Cs3Si2Sb3TeSe2 (Cmmm) by ML-r2SCAN+rVV10 → hole density of states mass 1.61 m_e
Au1 Ba2 Br1 O2 (R3̄m) by ML-r2SCAN+rVV10 → hole density of states mass 17.2 m_e
Ta4Np3Si4O17 (C2/m) by ML-DFT-r2SCAN → hole density of states mass 6.4 m_e
MnI₂·2H₂O (C2/m) by ML-r2SCAN+U+rVV10 → hole density of states mass 3.15 m_e
Ge1 Mg1 O8 V2 (P3̄) by ML-DFT-r2SCAN → hole density of states mass 7.8 m_e
Fe1 K4 O5 (I4) by ML-DFT-r2SCAN → hole density of states mass 18.0 m_e
N7 Sr5 W2 (P1̄) by ML-DFT-r2SCAN → hole density of states mass 6.4 m_e
Br1 Dy1 H2 (R3̄m) by ML-r2SCAN+rVV10 → hole density of states mass 0.54 m_e
In1 Rb3 Sb2 (Ibam) by ML-DFT-r2SCAN → hole density of states mass 3.49 m_e
Fe2 Mn1 O6 Sn1 (R3) by ML-r2SCAN+U → hole density of states mass 5.6 m_e
KNa3Mg2Si10Sn4 (P1) by ML-DFT-r2SCAN → hole density of states mass 0.96 m_e
Ca1 S3 Te1 (Pnma) by ML-r2SCAN+rVV10 → hole density of states mass 1.80 m_e